However they are worded, all statements below give machine-learned estimates of the named method's results, not calculations or measurements. Some random noise has been added.

Note that the estimated r2SCAN relaxed film-substrate work of separation for Cd(0001) deposited over H at a dose of 4.4e14 cm^-2 on zinc blende-type SiC(110) (remark: not checked against measurements) is 0.59 J/m2.
Turning to Ir(111) in contact with RuO2(101) (rutile structure) across an interface containing H at an areal density of 3.1 nm^-2 (remark: this method has passed no lab check, and failed one on pairs that react), the estimated r2SCAN+rVV10 interfacial work of separation amounts to 2.1 J/m².
What does estimated r2SCAN give for the impurity-modified work of separation of the Ni(111)/Ta-ended TaN(0001) (tungsten carbide structure) junction incorporating 12.0 atoms of F per square nanometre (remark: not checked against measurements)? about 0.1 J/m2.
According to estimated r2SCAN+rVV10, the film-substrate work of separation (including relaxation, with the impurity remaining on the surface where it is more stable) for B-ended TiB2(0001) (aluminium diboride structure) covered first with an amount of Ti equivalent to 0.17 ML and then with Cu(001) (remark: this method has passed no lab check, and failed one on pairs that react) equals about 4.1 J/m².
For SrMoO4(001) (scheelite structure) covered first with 13.8 atoms of Mn per square nanometre and then with Pt(111) (remark: this method failed a lab check: a work of adhesion's change between two substrates), the estimated r2SCAN+rVV10 work of separation (relaxed separated slabs minus the joined interface, per unit area, with the impurity on its preferred side) is 1.63 J/m².
For reference, the estimated r2SCAN relaxed work of separation for Ir(001) bonded to Ni2Si(210) (Co2Si structure) with 0.62 ML of F in between (remark: not checked against measurements) is 1.0 J/m2.
Using estimated r2SCAN+rVV10, we find that the work of separation for the Bi(0001)/Ga2O3(100) (β-gallia structure) interface with an amount of Cl equivalent to 2.50 ML (remark: this method failed a lab check: a work of adhesion's change between two substrates) is 0.4 J/m².
Question: For the Pd(111)/rock salt-type NbN(001) interface with B impurities at 5.2e14 cm⁻² (remark: not checked against measurements), what is the relaxed separation work (lower of the values for leaving the impurity on the film or on the substrate) in estimated r2SCAN? Answer: 2.00 J/m2.
What does estimated r2SCAN give for the relaxed work of separation of the Al(111)/C49-type HfSi2(111) stack with 8.8 O atoms per square nanometre between the layers (remark: not checked against measurements)? about 1.0 J/m².
In estimated r2SCAN+rVV10, the work of adhesion (energy per area to part the interface into relaxed surfaces, leaving the impurity where the energy is lower) associated with the Al(001)/Al-ended aluminium diboride-type AlB2(0001) boundary decorated with F at a coverage of 1/3 ML (remark: this method has passed no lab check, and failed one on pairs that react) is 0.9 J/m2.
Estimated r2SCAN predicts the relaxed work of separation (impurity left on the energetically preferred surface) for TiSi-ended Mn5Si3-type Ti5Si3(0001) coated with Cu(111), with 1.0e15 atoms/cm² of F at the boundary (remark: not checked against measurements) to be 0.5 J/m².
